Surrogate-model predictions

| compound | space group | system | method | remark | result |
|---|---|---|---|---|---|
| HfO2 | Pca21, #29 | V_Hf-mediated Cu_Hf diffusion, polar orthorhombic, charge state -6 | ML-estimated HSE06 hybrid DFT | - | migration barrier 2.37 eV |
| InGaZnO4 | P2/m, #10 | (La_Zn–Ba_In) defect complex, atomically ordered alloy | ML-predicted HSE06 hybrid DFT | - | E_b (energy cost of separating the pair) for Ba_In^{-} + La_Zn^{+} → (Ba_In-La_Zn)^{0} 0.36 eV |
| 4H-SiC | P63mc, #186 | (Ni_i–Ti_Si) defect complex | estimated HSE06 hybrid DFT | shallow levels aren't counted | acceptor ionization energy (0/-) 2.76 eV |
| Al2O3 | R-3c, #167 | diffusion of interstitial bromine, corundum, charge state +3 | ML-predicted HSE06 hybrid DFT | - | migration barrier 2.84 eV |
| β-Ga2O3 | - | (Na_Ga–Hf_Ga) defect complex | surrogate HSE06 hybrid DFT | - | E_b (energy cost of separating the pair) for Hf_Ga^{+} + Na_Ga^{-} → (Hf_Ga-Na_Ga)^{0} 0.67 eV |
| In2O3 | Ia-3 | Re migration by the vacancy mechanism, bixbyite, on In's site, paired with a vacancy of In, charge +1 | estimated HSE06 hybrid DFT | - | migration barrier 3.25 eV |
| anatase (TiO2) | - | (Cl_i–In_Ti) defect complex | surrogate HSE06 hybrid DFT | - | E_b (energy cost of separating the pair) for neutral defects 2.22 eV |
| diamond cubic Si | Fd-3m, #227 | (Bi_Si–Al_Si) defect complex | ML-estimated HSE06 hybrid DFT | - | E_b (energy cost of separating the pair) for neutral defects 1.78 eV |